A fitted model's guesses:

Crystal & Space group & System & Functional & Result \\
\hline
ZnBeS₂ & Cm & T/K = 300 & ML-r2SCAN+rVV10 & frequency below which heat is carried (50%) 56 cm-1 \\
CaY₃Mg₂₄Ti₄ & I422 & - & ML-r2SCAN & interband ε2 (1 eV) 48 \\
PdPtAgSn & F-43m & - & ML-r2SCAN & elastic constant (C11) 158 GPa \\
Sr₃InAs₃ & Pnma & - & ML-r2SCAN+rVV10 shifted to the HSE06 gap & efficiency of an ideal solar cell 0.5 μm thick by direct absorption 26 % \\
LaLuO₂Se & P2₁/m & - & ML-r2SCAN & highest longitudinal phonon frequency at gamma 570 cm-1 \\
Si₁₋ₓGeₓ (x = 0.21875)/Ge heterojunction on a (110) Si substrate & - & - & ML-HSE06+SOC & estimated second layer's gap 0.34 eV \\
Mg₃ZnGa & C2/m & - & ML-r2SCAN & interband ε2 (2 eV) 30 \\
V₃Sn₆Ge & P4/nbm & - & ML-r2SCAN & size of the spin polarisation at Fermi level 0 % \\